Within ML-r2SCAN+U, SrVCu3Cl3F7 (space group Pmmn) (at 300 K) is found to have a monoisotopic lattice thermal conductivity of 1.0 W/(m·K). Within ML-r²SCAN, BaO7P2Ru (space group P21/c, #14) (remark: without LO-TO splitting) is found to have an ω_max(Γ) of 1176 1/cm. Within ML-r²SCAN, MgSi2IrPd4Pt5 (space group I-42d) is found to have an estimated band gap E_g of 0.0 eV. CdHgTe2 (space group Pbcn, #60) was studied in ML-r2SCAN+rVV10, where its estimated band gap E_g equals 1.2 eV. Ag2CoF14Mn3Mo (space group P2/c, #13) (T/K = 300) was studied in ML-r2SCAN+U, where its monoisotopic lattice thermal conductivity equals 1.1 W/(m·K). The (0001) surface of Zr2Nb2Au (space group P63/mcm) was studied in ML-r²SCAN, where its surface energy per unit area equals 1.9 J m-2. Within ML-r²SCAN, P solute in Ru at 800 K is found to have a grain boundary segregation free energy of -1.4 eV. C6H10ClNO (space group C2/c, #15) was studied in ML-r2SCAN+rVV10, where its electron effective mass m* equals 5 mₑ. AgFe4F14 (space group C2/c) was studied in ML-r2SCAN+U, where its hole effective mass equals 8 mₑ. Hf3InN5 (space group P21/m, #11) was studied in ML-HSE06, where its estimated band gap E_g equals 2.0 eV. Within ML-r²SCAN, the Ba_In–In_Ba double antisite in Ba19In8N7 (space group Fm-3m, #225) (charge: 0) is found to have a swap energy ΔE_swap for two nearby atoms of 2.0 eV. Ag (111) on ZrSi2 (001) was studied in ML-r2SCAN+rVV10 (remark: this method failed a lab check), where its work of separation equals 2.0 J m-2. BaHf2K3O12W2 (space group P-4m2, #115) was studied in ML-r²SCAN, where its estimated band gap E_g equals 0.0 eV. Within ML-r²SCAN, a dilute Cu solute in Zr (space group P6/mmm) is found to have an E_sol relative to the pure solute element of 0.6 eV. Within ML-r²SCAN, the (10-11) surface of Zr6Al2B5C (space group R-3m) is found to have an electron work function of 3.6 eV. Within ML-r2SCAN+rVV10 with HSE06 band edges, YbSi2 (11-20)/Al2Ge2O7 (11-1) (remark: this method failed a lab check) is found to have an n-type Schottky barrier height of 1.0 eV. Within ML-r2SCAN+rVV10, a-Zr0.83Lu0.17OxNy (N/(N+O) = 0.38) (remark: a learned potential made the glass) is found to have a volumetric mass density of 6.2 g/cm^3. Within ML-r2SCAN+rVV10, Bi2CaS6Zr (space group P21/c, #14) (remark: without LO-TO splitting) is found to have an ω_max(Γ) of 332 1/cm. Within ML-r2SCAN+rVV10, amorphous P89Zn11 oxide (remark: a learned potential made the glass) is found to have a Young's modulus of 53 GPa. Within ML-r²SCAN, the Nb_Co–Co_Nb double antisite in Co6Nb7 μ phase (charge: 0) is found to have a swap energy ΔE_swap for two nearby atoms of 0.7 eV. Within ML-r2SCAN+U+rVV10, Cl18MoNiPt3Rb6 (space group P1, #1) (remark: without LO-TO splitting) is found to have an ω_max(Γ) of 376 1/cm. a CaTiO3/AgTaO3 heterostructure (substrate: BiLuO3(001)) was studied in an ML model of a dielectric-dependent hybrid + SOC (remark: this method failed a lab check), where its valence-band offset (first layer minus the second layer) equals -0.3 eV. Rh2Y2Zn (space group Immm, #71) was studied in ML-r²SCAN, where its formation energy equals -0.8 eV/atom. CMgN2 (space group R-3m, #166) was studied in ML-HSE06, where its estimated band gap E_g equals 5.2 eV.